Machine-learning estimates, not calculations

When Pm-3m TmTl(111) on Fm-3m Fe3Al(111) is calculated with estimated r2SCAN+rVV10, the work of separation per unit area is 2.9 J m⁻².
We ran estimated r2SCAN+rVV10 on a Nb₆C₅(110) (C2/m)/Ba₃P₂O₈(01-15) (R-3m) stack (remark: this method failed a lab check: work of separation) and found that its work of separation per unit area is 1.6 J m⁻².
We ran estimated r2SCAN+rVV10 on a Na(100) (Im-3m)/Dy(0001) (P6₃/mmc) stack and found that its work of separation per unit area is 0.9 J m⁻².
We ran estimated r2SCAN+rVV10 on a Ru₂B₃(10-10) (P6₃/mmc)/CuGaSe₂(101) (I-42d) stack (remark: this method failed a lab check: work of separation) and found that its work of separation per unit area is 2 J m⁻².
We ran estimated r2SCAN+rVV10 on a Pt₂Si₃(0001) (P6₃/mmc)/Ba₂ZnAs₂(110) (Ibam) stack (remark: this method failed a lab check: work of separation) and found that its work of separation per unit area is 1.1 J m⁻².
When a TbMg(100) (Pm-3m)/Nb₃Au(111) (Pm-3n) stack is calculated with estimated r2SCAN+rVV10, the work of separation per unit area is 3.2 J m⁻².
When an Ag(111) (Fm-3m)/HfRu(110) (Pm-3m) stack is calculated with estimated r2SCAN+rVV10, the work of separation per unit area is 2.9 J m⁻².
When a C(0001) (P6₃/mmc)/ZrIr₃(111) (Pm-3m) stack is calculated with estimated r2SCAN+rVV10, the work of separation per unit area is 0.7 J m⁻².
When a CuCrO₂(1-102) (R-3m)/AgAlSe₂(101) (I-42d) stack is calculated with estimated r2SCAN+rVV10, the work of separation per unit area is 1.3 J m⁻².
When P4/mmm MnPd(101) on P6/mmm ThNi2(10-11) is calculated with estimated r2SCAN+rVV10, the work of separation per unit area is 3.4 J m⁻².
When P63/mcm Zr5Si3(0001) on F-43m AlAs(111)A is calculated with estimated r2SCAN+rVV10 (remark: this method failed a lab check: work of separation), the work of separation per unit area is 2.6 J m⁻².
When a Nb₃Pt(110) (Pm-3n)/SrZrN₂(10-14) (R-3m) stack is calculated with estimated r2SCAN+rVV10 (remark: this method failed a lab check: work of separation), the work of separation per unit area is 2.4 J m⁻².
When the Ir(111)/MoN(10−11) (δ-MoN structure) interface is calculated with estimated r2SCAN+rVV10 (remark: this method has passed no lab check, and failed one on pairs that react), the interface separation energy is 4.1 J m⁻².
We ran estimated r2SCAN+rVV10 on Fd-3m LuIr2(111) on P63/mmc Cd(0001) and found that its work of separation per unit area is 2.5 J m⁻².
When a CoGa₃(111) (P4₂/mnm)/Bi(01-15) (R-3m) stack is calculated with estimated r2SCAN+rVV10, the work of separation per unit area is 1.2 J m⁻².
We ran estimated r2SCAN+rVV10 on Fm-3m Al(110) on R-3m MgCN2(11-20) (remark: this method failed a lab check: work of separation) and found that its work of separation per unit area is 0.6 J m⁻².